Machine-learning estimates, not calculations

1. ZrSiO4 (zirconium(IV) silicate) (I41/amd), Cd–N defect pair (Cd_{Si}–N_{O}): ML-HSE06 hybrid DFT (remark: shallow levels aren't counted) transition level ε(4+/3+) measured down from the CBM 5.38 eV
2. c-elemental silicon, Ca–Pt defect pair (Ca_{Si}–Pt_{Si}): ML-estimated HSE06 hybrid DFT (remark: shallow levels aren't counted) transition level ε(0/-) measured down from the CBM 0.21 eV
3. alpha-aluminum(III) oxide, Fe–Ta defect pair (Fe_{Al}–Ta_{Al}): estimated HSE06 hybrid DFT (remark: shallow levels aren't counted) donor ionization energy (+/0) 3.02 eV